Calculated results with some random noise added

approximate HSE06 gives interstitial F in the first coordination shell of substitutional Zn on the Si site in silicon a transition level below conduction band (0/-1) of 0.12 eV.
approximate HSE06 gives S in place of one O atom in monoclinic HfO2 (P21/c) (remark: the host may rearrange around S_O(+6); S_O(+6) may not be converged) a ε(+6/+4) measured down from the conduction band edge of 4.72 eV.
approximate HSE06 gives a C_O substitution paired with titanium at a hafnium site in HfZrO4 (Pc) (an ordered alloy) (remark: some electrons of C_O–Ti_Hf(-3) may be the host's own) a ε(-2/-3) measured down from the conduction band edge of 0.5 eV.
approximate HSE06 gives As in place of one Si atom paired with substitutional As on the Si sublattice in α-quartz SiO2 (remark: the host may rearrange around As_Si–As_Si(0); the host may rearrange around As_Si–As_Si(-2)) an energy of the 0/-2 transition below the conduction band bottom of 2.02 eV.
approximate HSE06 gives the nearest-neighbour pair of substitutional Li on the Ga site and interstitial F in wurtzite GaN (remark: Li_Ga–F_i(+1) can rearrange into a lower defect; Li_Ga–F_i(0) can rearrange into a lower defect; Li_Ga–F_i can rearrange into a lower defect) a +1/0 transition level relative to the CBM (downward) of 2.93 eV.
approximate HSE06 gives a nearest-neighbor pair of a H_i interstitial and a vacancy on the Al site in alpha-Al2O3 (R-3c) (remark: the host may rearrange around v_Al–H_i(+1)) a CBM-referenced depth of ε(+1/0) of 7.01 eV.
approximate HSE06 gives As at a C site next to a S_C substitution in C (Fd-3m) (remark: As_C–S_C(+3) may not be converged) a +3/+2 level below the conduction band minimum of 4.86 eV.
approximate HSE06 predicts that a vacancy of Ca next to a vacancy of F in fluorite CaF2 has an energy of the 0/-1 transition below the conduction band bottom of 7.66 eV.
approximate HSE06 gives B on C's site next to Si on C's site in 4H-SiC an energy of the 0/-1 transition below the conduction band bottom of 1.82 eV.
approximate HSE06 predicts that C on the O site next to an extra, interstitial F atom in monoclinic ZrO2 (P21/c) (remark: C_O–F_i(-1) can rearrange into a lower defect; the host may rearrange around C_O–F_i(-1); C_O–F_i can rearrange into a lower defect) has an energy of the -1/-3 transition below the conduction band bottom of 1.92 eV.
approximate HSE06 predicts that a nearest-neighbor pair of a H atom at an interstitial site and a H interstitial in β-Si3N4 (P63/m) has a charge transition level (+2/0) below the conduction band minimum of 5.03 eV.
approximate HSE06 predicts that the Zn_Ga-V_Ga pair in InGaZnO4 (P2/m) (an ordered alloy) (remark: the host may rearrange around Zn_Ga–v_Ga(-1)) has a -1/-3 level below the conduction band minimum of 1.09 eV.
approximate HSE06 predicts that a missing N atom in wurtzite AlN (P63mc) has a depth of the +2/+1 level below the CBM of 4.52 eV.
approximate HSE06 predicts that the P_Si substitutional defect and Sb substituting for Si side by side in zinc-blende SiGe (F-43m) (an ordered alloy) (remark: at or just beyond a band edge in HSE06) has a charge transition level (+1/0) below the conduction band minimum of -0.57 eV.
approximate HSE06 predicts that O on P's site next to a vacancy of Ga in zinc-blende GaP has a 0/-1 transition level relative to the CBM (downward) of 1.62 eV.